Surrogate-model predictions

[ML-predicted r²SCAN+rVV10] α-Al (100)/cubic MgSe2 (100) interface (remark: this method failed a lab check: work of separation): work of separation = 1.5 J/m²
[ML-predicted r²SCAN+rVV10] I4/mmm MoSi2(101) on Pm-3m ErMg(111): work of separation = 3.2 J/m²
[ML-predicted r²SCAN+rVV10] CaCu5-type ThIr5 (0001)/cubic silicon (100) interface (remark: this method failed a lab check: work of separation): work of separation = 5.2 J/m²
[ML-predicted r²SCAN+rVV10] cubic LaRu2 (100)/cubic LaPb3 (100) interface: work of separation = 2 J/m²